Estimates, from a fitted model

# ML-estimated volume per atom [Å³]; ML-estimated room-temperature thermal conductivity [W/(cm K)]; ML-estimated Debye θ [K]; ML-estimated formation enthalpy [eV/atom]; ML-estimated polycrystalline bulk modulus [GPa]
ZrAs2H2O6: 13.3, 0.027, 301, -1.9, 29.6
Tb2SiS5: 21, 0.015, 305, -1.8, 69
Lu18AgN10Cl3O15: 14.6, 0.036, 347, -2.9, 138
Na3Y14Ir6O36: 12.3, 0.029, 406, -2.8, 154
KRbAs2O6: 16.4, 0.019, 309, -1.8, 37.2
CeCdAg: 25, 0.13, 171, -0.29, 56
Y10Si6Sn3: 24, 0.14, 350, -0.9, 82
H16N4Nb2O7: 8.6, 0.016, 393, -1.0, 27.7
VNaHgO4: 13.8, 0.016, 279, -1.8, 68
Li10Sn3: 17.9, 0.11, 334, -0.42, 27.3
ZrP2Se6: 27, 0.020, 158, -0.61, 17.2
KP3Te2O12: 14.1, 0.018, 338, -2.0, 39.8
Ce2CCl: 22, 0.076, 273, -1.4, 67
H9Pt3WS4: 12.4, 0.029, 220, -0.25, 39.2
Pr2MnIrO6: 12.5, 0.027, 350, -2.6, 160
VP1.85As0.15O7: 12.3, 0.031, 486, -2.4, 38.9
Li6Cl3N: 15.2, 0.020, 459, -1.4, 34.9
K3SrHO3: 18.2, 0.018, 285, -1.8, 31.9
Ca3PBr3: 29, 0.021, 280, -2.1, 34.4
Sr3As3I2: 32, 0.009, 196, -1.4, 31.4
MgNi1.25Pd3.75Se: 15.0, 0.26, 284, -0.42, 133
CuH8C6BrN2: 11.0, 0.021, 265, -0.04, 12.9
CsSb4RhO8: 17.6, 0.013, 222, -1.5, 35.2
CaGd2CuO5: 13.0, 0.024, 398, -3.0, 132